Estimates for ideal, clean interfaces

AlB2(10-12)/MgO(100) interface
functional: surrogate r2SCAN+rVV10
remark: this method failed a lab check: work of separation
work of interfacial separation: 1.2 J m⁻²